According to ML-r²SCAN+U, NaLa2FeO6 (space group R-3) (at 300 K) has a k_L (no isotope scattering) of 1.80 W/(m·K).

At the ML-r2SCAN meta-GGA level, orthorhombic PmPrS3 (space group P21212) (at 300 K) shows a k_L (no isotope scattering) of 2.11 W/(m·K).

At the ML-r2SCAN meta-GGA level, triclinic Al3InB2O9 (space group P-1) (at 300 K) shows a k_L (no isotope scattering) of 13.4 W/(m·K).

At the ML-r²SCAN+rVV10 level, tetragonal Ra2NpS6 (space group P42/nmc) (at 300 K) shows a k_L (no isotope scattering) of 1.84 W/(m·K).

According to ML-r2SCAN meta-GGA, orthorhombic MgZnCdTe3 (space group Cmcm) has an isotope-pure κ_ph at room temperature, averaged over directions (BTE, r2SCAN) of 1.00 W/(m·K).

At the ML-r2SCAN meta-GGA level, monoclinic DyAl9CoCu3O18 (space group P21/c) (at 300 K) shows a k_L (no isotope scattering) of 8.2 W/(m·K).

At the ML-r2SCAN meta-GGA level, Co4Sn3Ge3Te6 (space group R-3) (temperature: 300) shows an isotope-pure κ_ph at room temperature, averaged over directions (BTE, r2SCAN) of 3.7 W/(m·K).

According to ML-r2SCAN meta-GGA, rhombohedral Fe3AsO6 (space group R-3) (at 300 K) has a k_L (no isotope scattering) of 5.8 W/(m·K).